Estimated by a model fitted to DFT

Crystal	Theory	Remark	W_sep [J/m²]
cubic SrCl2 (111) covered by cubic BaNbO3 (111)	ML-estimated r2SCAN+rVV10	this method failed a lab check: work of separation	0.7
tetragonal Ba2OTe (001) covered by cubic Cu3TaSe4 (100)	ML-estimated r2SCAN+rVV10	-	0.7
Fm-3m LaTe(100) on I41md TaP(103)	ML-estimated r2SCAN+rVV10	-	1.7
cubic FeSi (100) covered by cubic CuI (110)	ML-estimated r2SCAN+rVV10	-	1.2
Im-3m V(110) on R-3m CdCl2(0001)	ML-estimated r2SCAN+rVV10	this method failed a lab check: work of separation	1.8
hexagonal MgTe (11-20) covered by bcc Ta (110)	ML-estimated r2SCAN+rVV10	this method failed a lab check: work of separation	1.6
P42/mnm TaO2(110) on Fm-3m LaMg3(111)	ML-estimated r2SCAN+rVV10	-	2.1
Sb(0001) on VN(001) (rock salt structure)	ML-estimated r2SCAN+rVV10	this method has passed no lab check, and failed one on pairs that react	0.8